1. amorphous Zr55Hf31La14 oxide: ML-r2SCAN (remark: a learned potential made the glass) static dielectric constant 22.7
2. amorphous (In2O3)0.575(ZnO)0.236(SiO2)0.189: ML-r2SCAN (remark: a learned potential made the glass) static dielectric constant 14.4
3. amorphous (Al2O3)0.427(HfO2)0.473(Ta2O5)0.099: ML-r2SCAN (remark: a learned potential made the glass) static dielectric constant 13.2
4. amorphous (ZrO2)0.41(WO3)0.33(TiO2)0.26: ML-r2SCAN (remark: a learned potential made the glass) static dielectric constant 17.9
5. amorphous (Al2O3)0.213(SiO2)0.374(HfO2)0.335(Sc2O3)0.077: ML-r2SCAN (remark: a learned potential made the glass) static dielectric constant 10.1
6. amorphous (Ta2O5)0.748(Bi2O3)0.121(SiO2)0.131: ML-r2SCAN (remark: a learned potential made the glass) static dielectric constant 18.6
7. amorphous (TiO2)0.582(Nb2O5)0.227(Y2O3)0.191: ML-r2SCAN (remark: a learned potential made the glass) static dielectric constant 25.2
8. amorphous Te45Sr35H16Al4 oxide: ML-r2SCAN (remark: a learned potential made the glass) static dielectric constant 13.1
9. amorphous W0.58Si0.42O1.782N0.532: ML-r2SCAN (remark: a learned potential made the glass) static dielectric constant 9.4
10. amorphous (TiO2)0.56(SiO2)0.37(ZrO2)0.07: ML-r2SCAN (remark: a learned potential made the glass) static dielectric constant 13.1
11. amorphous N43Si39Li10P8 oxide: ML-r2SCAN (remark: a learned potential made the glass) static dielectric constant 5.63
12. amorphous Ge49Sn33In18 oxide: ML-r2SCAN (remark: a learned potential made the glass) static dielectric constant 11.4
13. amorphous Hf43B39Al11Zr7 oxide: ML-r2SCAN (remark: a learned potential made the glass) static dielectric constant 11.9
14. amorphous Al44Hf40Zr16 oxide: ML-r2SCAN (remark: a learned potential made the glass) static dielectric constant 15.4
15. amorphous Ge55Te20Si25: ML-r2SCAN (remark: a learned potential made the glass) static dielectric constant 20.3
16. amorphous Hf58Ni28Y14 oxide: ML-r2SCAN (remark: a learned potential made the glass) static dielectric constant 18.5